Estimates, from a fitted model

# ML-estimated formation enthalpy [eV per atom]; ML-estimated thermal conductivity [W/(cm K)]; ML-estimated linear expansion coefficient [×10⁻⁶ K⁻¹]
K6RbMn3F19 is -2.9, 0.0127, 32
TbHg3 is -0.46, 0.208, 22
In-Bi compound In0.9Bi0.1 is -0.06, 0.221, 26
AuSI [Pnma] is 0.02, 0.0103, 25
Ga4V3 is -0.25, 0.051, 12
Rb2LiSbCl6 [Fm-3m] is -1.7, 0.00442, 36
potassium indium fluoride (KInF4) is -2.9, 0.0277, 20
Ag20O19Ti8 [P-1] is -1.5, 0.0110, 14
gallium iodide (GaI) is -0.43, 0.0113, 27
lithium iron manganese oxide (LiFe0.12Mn1.88O4) is -2.1, 0.0403, 12
silver europium bromide (AgEuBr4) [Fm-3m] is -1.5, 0.0066, 23
MgSi3I14 is -0.54, 0.0057, 32
S2N is 0.40, 0.0460, 31
tantalum iridium oxide (Ta4Ir2O13) is -2.4, 0.081, 3.8
zinc sulfide (Zn3S4) is -0.79, 0.0248, 12
ytterbium erbium phosphide (YbEr2P3) is -1.6, 0.0341, 10
GePd3 is -0.49, 0.0382, 14
OsSeO5 is -0.9, 0.0297, 16
BaSiS3 is -1.7, 0.0103, 16
gallium fluoride (GaF5) is -1.9, 0.0282, 24
ZnFe(ZrS3)2 is -1.4, 0.0176, 10
NaBrO4 is -0.42, 0.0213, 47
terbium hydride (TbH3) is -0.63, 0.062, 13
OsSn3 is -0.06, 0.101, 11